Approximate values from a learned model for real and hypothetical materials (not calculations)

Calculations on Yb7In3Si7O25 (space group P-6m2) with ML-r²SCAN+rVV10 yield a shear modulus of 51 GPa.
With ML-DFT (r2SCAN), we obtain for MgCo6As4 (space group P-6m2) a shear modulus of 75 GPa.
With ML-DFT (r2SCAN), we obtain for Hf2MnAlSi2 (space group P-3m1) a shear modulus of 90 GPa.
Calculations on PaMg2Sn (space group I4/mmm) with ML-DFT (r2SCAN) yield a shear modulus of 36.3 GPa.